# Neural-network predictions for real and hypothetical materials (not calculations)

silicon aluminum yttrium titanium oxynitride glass (Si0.49Al0.25Y0.22Ti0.04O0.957N0.538) | ML-DFT-HSE06 (remark: a learned potential made the glass) | predicted band gap including tail states 3.8 eV
Cr2Mn5CuB8 (space group #6) | ML-DFT-r2SCAN | plasma frequency 2.2 eV
La2BiO2(103) covered by ScB12(111) | ML-r²SCAN+rVV10 (remark: this method failed a lab check) | W_sep 2.0 J/m2
C-terminated WC(0001) with a Pb(111) overlayer | ML-r²SCAN+rVV10 (remark: this method failed a lab check) | W_sep 2.3 J/m2
BaPt2 (space group #194) | ML-DFT-r2SCAN | intrinsic resistivity at 300 K 38 μΩ-cm
CoPd2TlH (space group #47) | ML-DFT-r2SCAN | bulk elastic modulus 135 GPa
monolayer SnS2 on TaC(100) | ML-r²SCAN+rVV10 with HSE06 band edges (remark: this method failed a lab check) | electron Schottky barrier 0.1 eV
S0.4Se0.28Si0.22Ge0.1 glass | ML-DFT-HSE06 (remark: a learned potential made the glass) | predicted band gap excluding tail states 3.0 eV
C12H32CuF2N4O4 (space group #2) | ML-DFT-HSE06 | predicted energy band gap 4.0 eV
Ti3Fe3BeB2 (space group #189) | ML-DFT-PBEsol | G 146 GPa
Li0.66Ge0.2La0.14O0.94 glass | ML-r²SCAN+rVV10 (remark: a learned potential made the glass) | energy of formation ΔEf -2.4 eV atom⁻¹
Zn0.5W0.23Ge0.16In0.11O1.68 glass | ML-r²SCAN+rVV10 (remark: a learned potential made the glass) | mass density (ρ) 5.9 g/cc
junction between GaP0.75As0.25 and AlP0.6875As0.3125, coherently strained to (001)-oriented GaAs | ML-HSE06+SOC (remark: this method failed a lab check) | VBM of GaAs0.25P0.75 relative to AlAs0.3125P0.6875 0.6 eV
amorphous Hf41Mg27Al17Zr15 oxynitride with 73% N | ML-r²SCAN+rVV10 (remark: a learned potential made the glass) | mass density (ρ) 6.8 g/cc
a-SiO2/a-HfO2 (oxide layer: 50% Ba + 50% Sc, 3.6×10¹⁴ cations/cm²) | ML-DFT-r2SCAN (remark: a learned potential made the glass; this method failed a lab check; the HfO2 is largely crystalline) | change in threshold voltage -0.87 V
BeP2 (beryllium diphosphide) (space group #15), Si substitutional on P (Si_P) | ML-DD-RSH-CAM (remark: further charges may be stable) | acceptor ionization energy (0/1-) 0.6 eV